# Values estimated by a neural network for possibly hypothetical materials

* KBr(001) (rock salt structure) with a Pd(001) overlayer: ML-r2SCAN+rVV10 with HSE06 band edges n-type Schottky barrier 2.27 eV
* Hf2Sc5Cu2Ag3 (100) [P4/nmm, no. 129]: ML-DFT-r2SCAN E_vac − EF 3.44 eV
* TeO2(101) (paratellurite structure) with a CoAl(110) overlayer: ML-r2SCAN+rVV10 with HSE06 band edges n-type Schottky barrier 1.71 eV
* F-43m LiZnN(110) on I4/mmm Na2HgO2(001): ML-r2SCAN+rVV10 with HSE06 band edges band offset VBM(film) − VBM(substrate) 2.10 eV
* Ga3O4F [C2/m, no. 12]: ML-r2SCAN and HSE06 high-frequency dielectric constant 3.22
* amorphous Si72Ti17La11 oxynitride with 20% N: ML-DFT-r2SCAN (remark: a learned potential made the glass) E_form -2.61 eV per atom
* Zn2CdO3 (10-2) [C2, no. 5], from the bulk band edges: ML-DFT-HSE06 IP 6.54 eV
* crystalline MoW in contact with a-ZrO2, interfacial oxygen 2 nm⁻²: ML-DFT-r2SCAN (remark: a learned potential made the glass; this method failed a lab check) effective gate work function φm,eff 4.05 eV
* Sr4Bi2O9 [P21/c, no. 14]: ML-DFT-r2SCAN predicted VBM–CBM gap 1.52 eV
* Ag2NiFeF7 [Imma, no. 74]: ML-r2SCAN+U (remark: without LO-TO splitting) maximum zone-center phonon frequency (no LO-TO splitting) 562 cm^-1
* ZrTiZn5 [P4/mmm], (001) surface: ML-DFT-r2SCAN energy of adsorption of H2O (r²SCAN meta-GGA) -0.69 eV
* MgAl4O7 (001) [C2, no. 5]: ML-DFT-r2SCAN surface energy per unit area 1.49 J/m2